A fitted model's guesses (not simulated directly).

With ML-r2SCAN, we obtain for CaLaCrPo4 in Imma an E_form of -1.02 eV atom⁻¹.
Calculations on Ca–Si glass (19 at.% Ca and 81 at.% Si, ρ = 2.157 g/cm³) with ML-r2SCAN+rVV10 (remark: a learned potential made the glass) yield an E of 78 GPa.
With an ML model of a learned potential, we obtain for Si–As–S glass (9 at.% Si, 36 at.% As and 55 at.% S) a density (d) of 2.72 g/cc.
Calculations on Zn2BiCoO5 in P21/c with ML-r2SCAN+U yield an E_form of -1.40 eV atom⁻¹.
With ML-PBEsol, we obtain for Fe10Ni7Pt7 in P-4 a bulk modulus B_0 of 221 GPa.
Calculations on Li4Si5Ni3As10 in Pna21 with ML-G0W0 with spin-orbit coupling yield an estimated VBM–CBM gap of 0.76 eV.
With ML-r2SCAN+rVV10, we obtain for the (112) facet of CsGa3O5 in Pnma an E_vac − E_VBM of 5.60 eV.
With ML-r2SCAN+rVV10 with HSE06 band edges, we obtain for the cubic PbSe(111)/cubic SiC2N4(100) interface a valence-band offset (PbSe minus SiC2N4) of 2.26 eV.
With ML-PBEsol, we obtain for Mg3Sb4O in R-3m a resistivity ρ at 300 K of 55 μΩ-cm.
Calculations on the Ag(100)/ML antimonene contact with ML-r2SCAN+rVV10 with HSE06 band edges (remark: this method failed a lab check) yield an n-type barrier height of 0.64 eV.
Calculations on VFeCo in I4mm with ML-r2SCAN (remark: without LO-TO splitting) yield a highest optical phonon frequency at Γ of 297 cm⁻¹.
With ML-r2SCAN, we obtain for the (100) facet of ZrCu8In3 in Im-3 a surface energy per unit area of 1.36 J m⁻².
With ML-r2SCAN+rVV10 with HSE06 band edges, we obtain for tetragonal CdSnP2(100) covered by body-centered cubic Ta(110) (remark: this method failed a lab check) an n-type barrier height of 0.48 eV.
With ML-r2SCAN+rVV10, we obtain for Hf0.52Zr0.3Si0.1Ta0.08Ox glass (remark: a learned potential made the glass) an E of 132 GPa.
With ML-r2SCAN, we obtain for the (001) facet of Y2ZrAlN in Cmcm a surface energy per unit area of 1.44 J m⁻².
Calculations on amorphous Ge14Sn68Te9S9 with ML-r2SCAN+rVV10 (remark: a learned potential made the glass) yield a mass per unit volume of 5.73 g/cc.
Calculations on Ta3Ti8NbGeMo2 in P63/mmc with ML-r2SCAN yield a Drude plasma energy ħΩ_p of 2.34 eV.
With ML-r2SCAN, we obtain for the (01-15) facet of Mg3Rh4Cd in R-3m a surface energy per unit area of 1.75 J m⁻².
Calculations on a RhPb/GaN(10-10) Schottky junction with ML-r2SCAN with HSE06 band edges (remark: this method failed a lab check) yield an n-type barrier height of 1.49 eV.
Calculations on the (11-2) surface of Ca7Tm2Mg3Si3 in C2/m with ML-r2SCAN yield a surface energy per unit area of 0.71 J m⁻².
With ML-r2SCAN with hybrid band edges, we obtain for the a-Sc0.7Sm0.3O1.5/InAs interface (remark: a learned potential made the glass; this method failed a lab check; 4f levels left out) a conduction band offset (barrier for electrons) of 3.30 eV.
Calculations on K substituting for Ba in Ba2Mg(BO3)2 in R-3m with ML-r2SCAN with HSE06 band edges (remark: further charges may be stable) yield an acceptor level (0/-) above E_v of 0.92 eV.
With ML-r2SCAN, we obtain for Sr5Hf3Zr2Sn3Ge2S25 in Pbam an ε_∞ (r2SCAN) of 6.34.
With ML-r2SCAN, we obtain for the (010) facet of SrGa9Ag3 in C2/m a surface energy per unit area of 0.60 J m⁻².